Estimated by a model fitted to DFT

Compound & Functional & Remark & Result \\
\hline
P-6m2 MoP(10-11) on Pm-3m TbMg(100) & surrogate r²SCAN+rVV10 & - & work of interfacial separation 3.35 J/m^2 \\
BaZnOS(110) (Cmcm) deposited on Tl2PtCl6(111) (Fm-3m) & surrogate r²SCAN+rVV10 & - & work of interfacial separation 0.61 J/m^2 \\
Sr$_3$SnO (100) (Pm$\bar{3}$m) on top of MoO$_2$ (001) (P4$_2$/mnm) & surrogate r²SCAN+rVV10 & - & work of interfacial separation 2.49 J/m^2 \\
P-3m1 Ta2C(0001) on P-3m1 CaMg2N2(0001) & surrogate r²SCAN+rVV10 & this method failed a lab check: work of separation & work of interfacial separation 1.32 J/m^2 \\
HfSi$_2$ (021) (Cmcm) on top of LaMg (110) (Pm$\bar{3}$m) & surrogate r²SCAN+rVV10 & - & work of interfacial separation 2.48 J/m^2 \\
LiPd (0001) (P$\bar{6}$m2) on top of Bi$_2$Te$_2$Se (0001) (R$\bar{3}$m) & surrogate r²SCAN+rVV10 & this method failed a lab check: work of separation & work of interfacial separation 1.32 J/m^2 \\
B (01$\bar{1}$2) (R$\bar{3}$m) on top of ZrO$_2$ (100) (Pca2$_1$) & surrogate r²SCAN+rVV10 & - & work of interfacial separation 2.89 J/m^2 \\
Aea2 Si2CN4(100) on Fm-3m SrTe(100) & surrogate r²SCAN+rVV10 & - & work of interfacial separation 0.73 J/m^2 \\
OsB$_2$ (110) with a Hf (0001) overlayer & surrogate r²SCAN+rVV10 & this method has passed no lab check, and failed one on pairs that react & work of separation (WoS) 5.28 J/m^2 \\
VB (111) (Cmcm) on top of Ba$_2$Nb$_5$O$_9$ (001) (P4/mmm) & surrogate r²SCAN+rVV10 & - & work of interfacial separation 2.06 J/m^2 \\
Ag$_2$GeS$_3$ (110) (Cmc2$_1$) on top of CsS (011) (Immm) & surrogate r²SCAN+rVV10 & - & work of interfacial separation 0.31 J/m^2 \\
baddeleyite-type HfO$_2$ (111) with a Li (110) overlayer & surrogate r²SCAN+rVV10 & this method failed a lab check: a work of adhesion's change between two substrates & work of separation (WoS) 1.24 J/m^2 \\
P4/nmm PrSF(001) on F-43m GaSb(100) & surrogate r²SCAN+rVV10 & - & work of interfacial separation 0.39 J/m^2 \\
ThRh$_3$ (111) (Pm$\bar{3}$m) on top of BaTiO$_3$ (110) (P4mm) & surrogate r²SCAN+rVV10 & this method failed a lab check: work of separation & work of interfacial separation 1.51 J/m^2 \\
ZrO$_2$ (100) (P4$_2$/nmc) on top of BiOF (001) (P4/nmm) & surrogate r²SCAN+rVV10 & - & work of interfacial separation 0.78 J/m^2 \\
P-43m Cu3NbS4(110) on R-3c Ga2O3(01-12) & surrogate r²SCAN+rVV10 & - & work of interfacial separation 0.75 J/m^2 \\
Ho (0001) (P6$_3$/mmc) on top of YCu$_5$ (10$\bar{1}$0) (P6/mmm) & surrogate r²SCAN+rVV10 & - & work of interfacial separation 3.2 J/m^2 \\
ZrPtGe (101) (Pnma) on top of TaN (10$\bar{1}$0) (P$\bar{6}$2m) & surrogate r²SCAN+rVV10 & - & work of interfacial separation 3.42 J/m^2 \\
BaAgSb (0001) (P6$_3$/mmc) on top of ZnSnF$_6$ (01$\bar{1}$2) (R$\bar{3}$) & surrogate r²SCAN+rVV10 & - & work of interfacial separation 0.78 J/m^2 \\
Ru$_2$Si (010) (Pnma) on top of TiO$_2$ (101) (I4$_1$/amd) & surrogate r²SCAN+rVV10 & this method failed a lab check: work of separation & work of interfacial separation 1.16 J/m^2 \\
Pm-3m LaMg(110) on I4/m Hf5Te4(110) & surrogate r²SCAN+rVV10 & - & work of interfacial separation 1.32 J/m^2 \\
ScPd$_3$ (100) (Pm$\bar{3}$m) on top of Ta (111) (Im$\bar{3}$m) & surrogate r²SCAN+rVV10 & - & work of interfacial separation 4.12 J/m^2 \\
Im-3m Na(110) on F-43m BeTe(110) & surrogate r²SCAN+rVV10 & this method failed a lab check: work of separation & work of interfacial separation 0.51 J/m^2 \\
VIr$_3$ (110) (Pm$\bar{3}$m) on top of YAlO$_3$ (100) (Pnma) & surrogate r²SCAN+rVV10 & this method failed a lab check: work of separation & work of interfacial separation 2.71 J/m^2 \\